CaGaInAl₂ in P4/nmm / ML-r2SCAN / elastic stiffness constant C33 110 GPa
Li₂InGaTe₄ in I4̄m2, temperature: 300 K / ML-r2SCAN+rVV10 / anharmonic linewidth/frequency (heat-capacity-weighted, %) 1.2
V4Nb5Pt2 in C2/m / ML-r2SCAN / absorptive part of the interband relative permittivity at 0.75 eV 95
NiTaAsO₆ in P3̄1c / ML-r2SCAN+U / modulus of hydrostatic compression 149 GPa
Ti₂Pt₄AlSi₃ in P4/mmm / ML-r2SCAN / average imaginary part of the interband relative permittivity (800–2500 nm) 28
Ca₄Al₄In₃TcPd₆ in Cmcm / ML-r2SCAN / absorptive part of the interband relative permittivity at 1.5 eV 23
PPoBr in P3m1 / ML-r2SCAN+rVV10 shifted to the HSE06 gap / estimated absorption onset relative to the band gap 0.26 eV
YAsS₄ in I4₁/acd / ML-r2SCAN+SOC / CB spin-splitting coefficient α 0.000 eV Å
BaSe2F10 in C2/c / ML-r2SCAN+rVV10 / elastic stiffness constant C13 18 GPa
BaMg₄In₂ in P4̄m2 / ML-r2SCAN / λ at the reflectance dip 545 nm
EuPt4Ge12 in Im-3 / ML-r2SCAN / maximum sphere-projected spin moment 6.8 μB
MnZnCu₁₄ in Fm3̄m / ML-r2SCAN / phonon free energy F_ph(1000 K) -384 meV atom⁻¹
CaAl in Cmcm / ML-r2SCAN / largest principal plasma frequency 5.1 eV
Sr6MnB3N8 in P4 / ML-r2SCAN shifted to the HSE06 gap / refractive index at a wavelength of 589 nm 2.3
Ca₉Ti₂Zn₆As₁₂Pt₄ in P2₁/m / ML-r2SCAN / absorptive part of the interband relative permittivity at 1.5 eV 8
CaSi₃B₂ in Cm / ML-r2SCAN / elastic modulus 189 GPa